Properties predicted by machine learning

Calculations on VO(PO4) in C2 with ML-r2SCAN+U yield a formation energy per atom of -2.35 eV atom⁻¹. With ML-r2SCAN+rVV10, we obtain for AlSnSb in P63mc a formation energy per atom of -0.04 eV atom⁻¹. Calculations on Ba2SrCaCu in P4/mmm with ML-DFT-r2SCAN yield a formation energy per atom of 0.03 eV atom⁻¹. Calculations on Ca3TiO5 in R3c with ML-DFT-r2SCAN yield a formation energy per atom of -3.30 eV atom⁻¹.